Machine-learning estimates, not calculations

- film of orthorhombic RuB2(001) on hexagonal Ti(10-11): estimated r2SCAN+rVV10 work of separation 5.6 J/m²
- film of TiSi2(001) [Cmcm] on face-centered cubic Pd(100): estimated r2SCAN+rVV10 work of separation 4.7 J/m²
- P6322 Ni3N(0001) on P63/mcm Hf5Ge3(0001): estimated r2SCAN+rVV10 work of separation 4.6 J/m²
- Pm-3m KZnF3(100) on P42/nmc ZrO2(001): estimated r2SCAN+rVV10 work of separation 1.3 J/m²
- film of hexagonal Zr5Si3(10-10) on cubic Si(110): estimated r2SCAN+rVV10 (remark: this method failed a lab check: work of separation) work of separation 3.7 J/m²
- film of cubic MgPd(111) on cubic SrTiO3(110): estimated r2SCAN+rVV10 (remark: this method failed a lab check: work of separation) work of separation 1.4 J/m²
- film of trigonal Ni2In3(01-11) on tetragonal Pt2Si(112): estimated r2SCAN+rVV10 work of separation 2.3 J/m²
- Pnma SrCaSn(100) on I-42m Cu2ZnGeS4(103): estimated r2SCAN+rVV10 work of separation 1.5 J/m²
- Fd-3m HfW2(100) on C2/c Cu6Sn5(001): estimated r2SCAN+rVV10 work of separation 3.8 J/m²
- P4/mmm FeNi(101) on Imm2 Cu2SnTe3(101): estimated r2SCAN+rVV10 work of separation 1.8 J/m²
- film of trigonal ZrTe2(0001) on rhombohedral double perovskite Ba2BiSbO6(10-11): estimated r2SCAN+rVV10 (remark: this method failed a lab check: work of separation) work of separation 0.3 J/m²
- film of monoclinic ZrSe3(101) on trigonal SrMg2As2(0001): estimated r2SCAN+rVV10 work of separation 0.5 J/m²